# ML estimates for possibly hypothetical materials

Compound & Symmetry & System & Method & Remark & Result \\
\hline
MnCO4 & P-1, #2 & at 300 K & ML-r²SCAN+U & - & κ$_{lat}$ 9.1 W/m·K \\
Ti2NbC2 & C2/c & - & ML-r2SCAN & probably metallic, and in good metals electrons carry most of the heat & κ$_{min}$ 1.83 W/m·K \\
orthorhombic Nd$_{2}$SnO$_{5}$ & Pbam & 300 K & ML-r2SCAN & - & coherence contribution to lattice thermal conductivity in percent 8.4 \\
tetragonal Os(NH$_{3}$)$_{4}$(NO)Cl$_{3}$ & I4mm & - & ML-r²SCAN+rVV10 & - & ΔE to next CB 0.08 eV \\
triclinic Cd$_{30}$H$_{10}$O$_{2}$N$_{10}$S$_{12}$ & P$\bar{1}$ & - & ML-HSE06+D3 & - & average volume per atom 17.4 Å³ per atom \\
Sr2Ce5Al3 & P-4m2 & - & ML-r2SCAN & - & 33 component of the elastic stiffness tensor in Voigt notation 62 GPa \\
NbRuGe & Ima2 & - & ML-r2SCAN & - & ⟨ε$_{2}$^inter⟩ (800–2500 nm) 36.1 \\
trigonal CaRh$_{2}$La$_{2}$In & P$\bar{3}$m1 & - & ML-r2SCAN & - & reflectivity (550 nm) 50.7 % \\
tetragonal Th$_{16}$TiSi$_{2}$Ni$_{14}$Sn$_{7}$ & P4mm & - & ML-r²SCAN+rVV10 & - & cohesive energy of the solid 5.84 eV per atom \\
LaAgTe2 & P-3m1 & at 300 K & ML-r²SCAN+rVV10 & - & Λ$_{median}$ of heat-carrying phonons 8.4 nm \\
rhombohedral TlHf$_{2}$V$_{3}$O$_{12}$ & R$\bar{3}$c & - & ML-r2SCAN & - & absolute infrared intensity of the most intense band 8762 km/mol \\
trigonal Al$_{3}$Ga$_{3}$Ni$_{2}$SnRu$_{3}$ & P3m1 & - & ML-r2SCAN & - & average volume per atom 14.2 Å³ per atom \\
Rb18Sb2Te2P3S15I5 & Cc & - & ML-r2SCAN & - & ionic part of the relative permittivity 3.52 \\
hexagonal Y$_{3}$Sn$_{5}$ & P$\bar{6}$m2 & - & ML-r2SCAN & - & cohesive energy of the solid 4.21 eV per atom \\
tetragonal Ga$_{3}$RuCu$_{2}$ & P4/mmm & - & ML-r2SCAN & - & reflectivity (550 nm) 57.3 % \\
cubic Ni$_{6}$Sn$_{2}$RhAu & F$\bar{4}$3m & - & ML-r2SCAN & - & transport spin polarization 36 % \\
orthorhombic Ca$_{4}$Cu$_{3}$Ag & Pmmm & - & ML-r2SCAN & - & E 49.3 GPa \\
monoclinic Sr$_{4}$Ti$_{5}$Ni$_{6}$O$_{20}$ & P2$_{1}$/m & - & ML-r²SCAN+U & - & energetic preference for ferromagnetism over the lowest-lying alternative ordering -35 meV per magnetic atom \\
triclinic ZrNpTe$_{2}$BrO$_{2}$ & P$\bar{1}$ & - & ML-r²SCAN+rVV10 & - & zone-center wavenumber ν$_{LO}$ of the highest longitudinal mode 642 cm^-1 \\
tetragonal ScFeN & P4$_{2}$/mmc & - & ML-r2SCAN & - & 13 component of the elastic stiffness tensor in Voigt notation 79 GPa \\
rhombohedral FrDySe$_{2}$ & R$\bar{3}$m & - & ML-r²SCAN+rVV10 & - & energy offset between the first and second valence bands 0.001 eV \\
trigonal KHfTiO$_{6}$ & P$\bar{3}$1c & - & ML-r2SCAN & - & c-axis hole effective mass 12.0 m_0 \\
Zn2TeSe & P-4m2 & Li on Zn's site & ML-r²SCAN+rVV10 with HSE06 band edges & further charges may be stable & (-/0) acceptor level below the conduction band 1.94 eV \\
orthorhombic Pt$_{6}$Zn$_{5}$Al & Immm & - & ML-r2SCAN & - & ρ 14.8 g/cc \\
cubic Rb$_{2}$ZnPuO$_{6}$ & Fm$\bar{3}$m & - & ML-HSE06 & - & estimated E$_{g}$ (direct) 2.03 eV \\
tetragonal MgTi$_{3}$V$_{2}$Si$_{2}$O$_{16}$ & P$\bar{4}$ & 300 K & ML-r2SCAN & - & thermal diffusivity α (lattice only) 1.25 mm²/s \\
hexagonal YAgSn & P$\bar{6}$2m & - & ML-r2SCAN & - & ε$_{2}$ at 5 eV excluding the intraband (Drude) term 7.12 \\
NiSrPdO3 & Imm2 & - & ML-r2SCAN & - & average energy of the polar longitudinal-optic modes 45.1 meV \\
(101)-oriented monoclinic Mo$_{3}$Ni surface & P2/c & - & ML-r2SCAN & - & isotropic part of the surface stress tensor (positive for tension) 2.35 N/m \\
orthorhombic CaNiSb & Pnma & - & ML-r2SCAN & - & cohesive energy of the solid 3.84 eV per atom \\
Sc2CuAsPd2Ru & C2/m & - & ML-r2SCAN & - & imaginary part of the dielectric function at 633 nm 20.4 \\
orthorhombic SrBiGaS$_{4}$ & Cmcm & $\mathrm{V_{Ga}}$, growth conditions most conducive to defect formation & ML-r²SCAN with HSE06 band edges & further charges may be stable & defect formation energy ΔH$_{D}$,q (q = +1, E$_{F}$ = E$_{V}$) 0.59 eV \\